Ti₆PdHf₂ (C2/m) was studied in ML-r2SCAN, where its lowest plasmon frequency equals 14 eV.
Zn₁₇SnY (R3m) was studied in ML-r2SCAN, where its lowest plasmon frequency equals 12 eV.
CuY₄Te₂S (C2/m) was studied in ML-r2SCAN+rVV10, where its lowest plasmon frequency equals 15 eV.
Within ML-r2SCAN, PtNi₂Ge (P2₁) is found to have a lowest plasmon frequency of 19 eV.